Estimated by a model fitted to DFT

anatase titanium dioxide, fluorine interstitial migration, q = +1 | estimated HSE06 | migration barrier 2.04 eV
β-silicon nitride, silver interstitial migration, q = +2 | estimated HSE06 | migration barrier 0.2 eV
HfO2 in P21/c, Y migration by the vacancy mechanism, monoclinic, on Hf's site, paired with a vacancy of Hf, charge -5 | surrogate HSE06 | migration barrier 2.69 eV
cuprite cuprous oxide, aluminum interstitial migration, q = +1 | surrogate HSE06 | migration barrier 0.79 eV
tetragonal tin monoxide, molybdenum interstitial migration, q = +3 | ML-r2SCAN | migration barrier 1.21 eV
rutile tin dioxide, manganese–vacancy pair moving on the tin sublattice, q = -3 | ML-estimated r2SCAN | migration barrier 3.17 eV
corundum alumina, gold interstitial migration, q = +3 | ML-estimated r2SCAN | migration barrier 2.8 eV
3C-silicon carbide, molybdenum–vacancy pair moving on the silicon sublattice, q = +1 | ML-r2SCAN | migration barrier 5.52 eV
β-gallium oxide, phosphorus–vacancy pair moving on the oxygen sublattice, q = +1 | ML-predicted HSE06 | migration barrier 2.52 eV
zinc-blende cadmium telluride, ruthenium interstitial migration, q = +2 | ML-estimated r2SCAN | migration barrier 0.96 eV
fluorite-type nickel disilicide, cobalt–vacancy pair moving on the silicon sublattice | surrogate r2SCAN | migration barrier 1.91 eV
bixbyite scandium oxide, cobalt interstitial migration, q = 0 | surrogate r2SCAN | migration barrier 0.81 eV
wurtzite aluminum nitride, yttrium interstitial migration, q = +3 | surrogate r2SCAN | migration barrier 1.57 eV
α-quartz germanium dioxide, nitrogen interstitial migration, q = +1 | surrogate r2SCAN | migration barrier 1.38 eV
wurtzite gallium nitride, chromium interstitial migration, q = +2 | surrogate r2SCAN | migration barrier 1.49 eV
diamond-cubic germanium, silicon–vacancy pair moving on the germanium sublattice, q = +1 | ML-predicted HSE06 | migration barrier 1.36 eV